ML-HSE gives Ti2W2Se2O15 (space group P-4) an estimated electronic band gap of 3.0 eV.